Surrogate-model predictions

Pnma BaBr2(001) on F-43m CdS(111)A was studied in ML-r²SCAN+rVV10, where its work of separation equals 0.47 J/m².

the TaN(112̄0) (P6̄2m)/CdS(100) (F4̄3m) interface was studied in ML-r²SCAN+rVV10 (remark: this method failed a lab check: work of separation), where its work of separation equals 0.53 J/m².

Within ML-r²SCAN+rVV10, the Nb₂GaC(0001) (P6₃/mmc)/B₆P(0001) (R3̄m) interface (remark: this method failed a lab check: work of separation) is found to have a work of separation of 5.56 J/m².

Within ML-r²SCAN+rVV10, the RbBr(100) (Fm3̄m)/GeTe(100) (Fm3̄m) interface is found to have a work of separation of 0.18 J/m².

Within ML-r²SCAN+rVV10, Pm-3m YbIn(111) on Im-3m W(110) is found to have a work of separation of 3.01 J/m².

I41/amd Sn(100) on C2/m NbSb2(20-1) was studied in ML-r²SCAN+rVV10, where its work of separation equals 1.25 J/m².

Within ML-r²SCAN+rVV10, C2/m TaSb2(20-1) on Im-3m Ta(100) is found to have a work of separation of 2.79 J/m².

Within ML-r²SCAN+rVV10, P63/mmc NbSe2(0001) on Pm-3m LuPd(110) is found to have a work of separation of 2.18 J/m².

Within ML-r²SCAN+rVV10, P-6m2 MoP(10-11) on P63/mmc Ru(10-11) is found to have a work of separation of 4.78 J/m².

the ZrGe(110) (Pnma)/LaNi₂(100) (Fd3̄m) interface was studied in ML-r²SCAN+rVV10, where its work of separation equals 2.72 J/m².

Within ML-r²SCAN+rVV10, the TaSi₂(101̄0) (P6₄22)/Pd(100) (Fm3̄m) interface is found to have a work of separation of 4.42 J/m².

a film of CuAu(101) on BeAl₂O₄(101) was studied in ML-r²SCAN+rVV10 (remark: this method failed a lab check: a work of adhesion's change between two substrates), where its work of separation equals 1.1 J/m².

Within ML-r²SCAN+rVV10, the MgCl₂(0001) (P3̄m1)/LuNiSb(100) (F4̄3m) interface is found to have a work of separation of 0.41 J/m².

Within ML-r²SCAN+rVV10, the RuAl(111) (Pm3̄m)/Sr₃GaN₃(0001) (P6₃/m) interface (remark: this method failed a lab check: work of separation) is found to have a work of separation of 2.88 J/m².

Within ML-r²SCAN+rVV10, the Na(110) (Im3̄m)/Ba₃As₂O₈(0001) (R3̄m) interface (remark: this method failed a lab check: work of separation) is found to have a work of separation of 0.47 J/m².

the Nb₂GaC(0001) (P6₃/mmc)/ScNi₂(111) (Fd3̄m) interface was studied in ML-r²SCAN+rVV10, where its work of separation equals 4.79 J/m².

the W₂B(211) (I4/mcm)/CuGaTe₂(103) (I4̄2d) interface was studied in ML-r²SCAN+rVV10 (remark: this method failed a lab check: work of separation), where its work of separation equals 2.26 J/m².

Within ML-r²SCAN+rVV10, the FeAl₃Si₂(001) (Pbcn)/TaN(100) (Fm3̄m) interface is found to have a work of separation of 2.68 J/m².

Within ML-r²SCAN+rVV10, the Cu₂GeTe₃(010) (Imm2)/Ta(100) (Im3̄m) interface is found to have a work of separation of 2.99 J/m².

Within ML-r²SCAN+rVV10, the Cu(111) (Fm3̄m)/Sb₂S₃(100) (Pnma) interface (remark: this method failed a lab check: work of separation) is found to have a work of separation of 1.03 J/m².

a film of Al(111) on W₂C(101) was studied in ML-r²SCAN+rVV10 (remark: this method has passed no lab check, and failed one on pairs that react), where its work of separation equals 3.4 J/m².

P4/mbm Ta3B2(100) on P63/mmc Mg(0001) was studied in ML-r²SCAN+rVV10, where its work of separation equals 2.52 J/m².

C2/c Pd5B2(201) on Im-3m Li(110) was studied in ML-r²SCAN+rVV10, where its work of separation equals 2.69 J/m².

P63mc BeO(11-20) on Pm-3m Na3OCl(100) was studied in ML-r²SCAN+rVV10, where its work of separation equals 1.5 J/m².

Within ML-r²SCAN+rVV10, the Zr₅Si₃(101̄0) (P6₃/mcm)/RhTe(101̄0) (P6₃/mmc) interface is found to have a work of separation of 2.8 J/m².

Within ML-r²SCAN+rVV10, Pnma BaBr2(100) on P4/mmm K2PtCl4(001) is found to have a work of separation of 0.14 J/m².

Within ML-r²SCAN+rVV10, the TiN(100) (Fm3̄m)/ScSe(100) (Fm3̄m) interface is found to have a work of separation of 0.85 J/m².

P6/mmm TaB2(10-12) on Pn-3m Ag2O(100) was studied in ML-r²SCAN+rVV10 (remark: this method failed a lab check: work of separation), where its work of separation equals 3.99 J/m².

Within ML-r²SCAN+rVV10, the VTc(100) (Pm3̄m)/Ti₃SiC₂(101̄2) (P6₃/mmc) interface is found to have a work of separation of 4.81 J/m².

the TeO₂(100) (P4₁2₁2)/FeSi₂(010) (Cmce) interface was studied in ML-r²SCAN+rVV10, where its work of separation equals 1.22 J/m².

Within ML-r²SCAN+rVV10, Fm-3m PtIn2(111) on P63mc Ru7B3(0001) is found to have a work of separation of 2.92 J/m².

the PrPt₂(100) (Fd3̄m)/K(111) (Im3̄m) interface was studied in ML-r²SCAN+rVV10, where its work of separation equals 1.18 J/m².